Surrogate-model predictions

| compound | space group | system | functional | binding energy for all-neutral constituents [eV] |
|---|---|---|---|---|
| monoclinic HfO2 | P21/c | Fe on Hf's site next to interstitial Ni | ML-HSE06 | 3.25 |